compound, symmetry, case, method, result
monoclinic Mn₂Sc₂S₅, C2/m, temperature: 300, ML-DFT-r2SCAN, "average lattice thermal conductivity κL at room temperature without isotope scattering (Boltzmann transport equation, r2SCAN) 2.58 W/m-K"
triclinic Ca₅Nd₄Al₃SbO₁₈, P1̄, -, ML-DFT-r2SCAN, "average lattice thermal conductivity κL at room temperature without isotope scattering (Boltzmann transport equation, r2SCAN) 2.47 W/m-K"
orthorhombic RbGd₂CuS₄, Cmcm, for T = 300 K, ML-DFT-r2SCAN, lattice contribution to thermal conductivity in the isotopically pure limit 2.95 W/m-K
LaAl3O6, P-1, temperature: 300, ML-DFT-r2SCAN, "average lattice thermal conductivity κL at room temperature without isotope scattering (Boltzmann transport equation, r2SCAN) 7.0 W/m-K"
monoclinic Tl₂S₃ (thallium(III) sulfide), C2/c, for T = 300 K, ML-DFT-r2SCAN, lattice contribution to thermal conductivity in the isotopically pure limit 0.45 W/m-K
BaThMgSiAg2S7, Cm, at 300 K, ML-r²SCAN+rVV10, lattice contribution to thermal conductivity in the isotopically pure limit 0.79 W/m-K
monoclinic Li₂MnCoSiPbO₁₀, C2/c, for T = 300 K, ML-r²SCAN+U, lattice contribution to thermal conductivity in the isotopically pure limit 6.0 W/m-K
monoclinic Fe₃Al₅O₁₂, Cm, temperature: 300, ML-DFT-r2SCAN, "average lattice thermal conductivity κL at room temperature without isotope scattering (Boltzmann transport equation, r2SCAN) 16.2 W/m-K"
GeSeS3, Pc, at 300 K, ML-r²SCAN+rVV10, lattice contribution to thermal conductivity in the isotopically pure limit 1.39 W/m-K
monoclinic KBTiO₄, C2/m, for T = 300 K, ML-DFT-r2SCAN, lattice contribution to thermal conductivity in the isotopically pure limit 2.33 W/m-K
triclinic Cs₄BiSb₃, P1̄, -, ML-r²SCAN+rVV10, "average lattice thermal conductivity κL at room temperature without isotope scattering (Boltzmann transport equation, r2SCAN) 0.320 W/m-K"
orthorhombic Be₄SiN₄, Pba2, for T = 300 K, ML-DFT-r2SCAN, lattice contribution to thermal conductivity in the isotopically pure limit 54 W/m-K
Cs3GaO3, P2/m, at 300 K, ML-r²SCAN+rVV10, lattice contribution to thermal conductivity in the isotopically pure limit 0.72 W/m-K
Ca2BiGaO6, P21/c, at 300 K, ML-DFT-r2SCAN, lattice contribution to thermal conductivity in the isotopically pure limit 4.1 W/m-K
triclinic SrRuTeO₆, P1̄, for T = 300 K, ML-DFT-r2SCAN, lattice contribution to thermal conductivity in the isotopically pure limit 5.6 W/m-K
monoclinic K₂Hg₃Si₂S₈, C2, for T = 300 K, ML-r²SCAN+rVV10, lattice contribution to thermal conductivity in the isotopically pure limit 0.65 W/m-K
triclinic PaInWO₇, P1̄, for T = 300 K, ML-DFT-r2SCAN, lattice contribution to thermal conductivity in the isotopically pure limit 4.0 W/m-K
orthorhombic La₅AcN₆, Pbcm, for T = 300 K, ML-DFT-r2SCAN, lattice contribution to thermal conductivity in the isotopically pure limit 2.26 W/m-K
monoclinic Ra₃Sc₂S₆, Cm, -, ML-r²SCAN+rVV10, "average lattice thermal conductivity κL at room temperature without isotope scattering (Boltzmann transport equation, r2SCAN) 1.37 W/m-K"
orthorhombic PbHgS₂, Pmc2₁, for T = 300 K, ML-DFT-r2SCAN, lattice contribution to thermal conductivity in the isotopically pure limit 0.75 W/m-K
triclinic KScBr₄, P1̄, -, ML-DFT-r2SCAN, "average lattice thermal conductivity κL at room temperature without isotope scattering (Boltzmann transport equation, r2SCAN) 0.44 W/m-K"
trigonal RaBa₂Sb₂, P3̄m1, for T = 300 K, ML-r²SCAN+rVV10, lattice contribution to thermal conductivity in the isotopically pure limit 1.35 W/m-K
trigonal NaMgRhH₆, P3̄1c, for T = 300 K, ML-DFT-r2SCAN, lattice contribution to thermal conductivity in the isotopically pure limit 6.3 W/m-K
orthorhombic FeBaO₄, Cmmm, for T = 300 K, ML-DFT-r2SCAN, lattice contribution to thermal conductivity in the isotopically pure limit 3.5 W/m-K
rhombohedral RbTlO₂, R3̄m, for T = 300 K, ML-DFT-r2SCAN, lattice contribution to thermal conductivity in the isotopically pure limit 3.9 W/m-K
monoclinic BaAs₂O₆, C2/c, -, ML-DFT-r2SCAN, "average lattice thermal conductivity κL at room temperature without isotope scattering (Boltzmann transport equation, r2SCAN) 3.3 W/m-K"
triclinic C₁₁H₁₈N₂Sn, P1̄, for T = 300 K, ML-DFT-r2SCAN, lattice contribution to thermal conductivity in the isotopically pure limit 1.27 W/m-K
K5InTe4, Pbca, temperature: 300, ML-r²SCAN+rVV10, "average lattice thermal conductivity κL at room temperature without isotope scattering (Boltzmann transport equation, r2SCAN) 0.32 W/m-K"
orthorhombic SrMgGeS₄, Ama2, for T = 300 K, ML-r²SCAN+rVV10, lattice contribution to thermal conductivity in the isotopically pure limit 2.05 W/m-K
antifluorite lithium oxide, -, for T = 300 K, ML-DFT-r2SCAN, lattice contribution to thermal conductivity in the isotopically pure limit 24.1 W/m-K
orthorhombic AuS (gold monosulfide), Pnma, for T = 300 K, ML-DFT-r2SCAN, lattice contribution to thermal conductivity in the isotopically pure limit 8.7 W/m-K
Li2MgZnSb2, P-4m2, -, ML-r²SCAN+rVV10, "average lattice thermal conductivity κL at room temperature without isotope scattering (Boltzmann transport equation, r2SCAN) 4.4 W/m-K"